- trigonal Ti8Al4C3O [P-3m1], (10-11) facet: ML-r²SCAN surface energy 2.11 J/m²
- BaTiO3/Y0.5Bi0.5Sc0.25In0.75O3 heterostructure grown on LaScO3(001): an ML model of a dielectric-dependent hybrid+SOC (remark: this method failed a lab check) electron barrier from the first layer into the second 1.66 eV
- triclinic Mo3Hg8Al [P-1]: ML-r²SCAN plasma frequency 3.32 eV
- tetragonal NiPt3Zn2 [P4/mmm]: ML-r²SCAN plasma frequency 5.99 eV
- bilayer ThNBr: ML-r2SCAN+rVV10 (remark: this method failed a lab check) work of separation 0.368 J/m²
- aluminum bismuth germanium oxide glass (Bi/(Al+Bi+Ge) = 0.37, Ge/(Al+Bi+Ge) = 0.07): ML-r²SCAN (remark: a learned potential made the glass) static dielectric constant 14.6
- monoclinic Ba3Sn2N2 [P21/m], (001) facet: ML-r²SCAN adsorption energy of Cl by r2SCAN -2.60 eV
- trigonal CsCuGaF6 [P3m1], interstitial H: ML-r2SCAN with HSE06 band edges (remark: further charges may be stable) transition level above valence band (+1/0) 3.14 eV
- Fr2ThO3 [C2/m], In on Fr's site: ML-r2SCAN with HSE06 band edges (remark: further charges may be stable) transition level above valence band (0/-1) 3.34 eV
- LiTiOF3 [P21]: ML-r2SCANh electronic permittivity 2.92
- fergusonite GdNbO4 (22-1) with a hcp Os (0001) overlayer: ML-r2SCAN+rVV10 (remark: this method failed a lab check) work of separation 1.52 J/m²
- amorphous S85Si8Ga7 oxide: ML-r2SCAN+rVV10 (remark: a learned potential made the glass) formation energy -1.79 eV/atom
- zinc silicon oxide glass (Si/(Zn+Si) = 0.47): ML-r2SCAN with HSE06's shift (remark: a learned potential made the glass; this method failed a lab check) predicted Tauc gap 3.99 eV
- Ga0.75In0.25Sb/GaSb heterostructure grown on InAs(001): ML-HSE06+SOC (remark: this method failed a lab check) hole barrier from the first layer into the second 0.09 eV
- orthorhombic ZrGe2 [Cmcm], (021) facet: ML-RPBE adsorption energy of H by RPBE -0.03 eV
- As–Sb–Se glass (49 at.% As, 15 at.% Sb and 36 at.% Se): ML-r2SCAN+D3 (remark: a learned potential made the glass) formation energy 0.01 eV/atom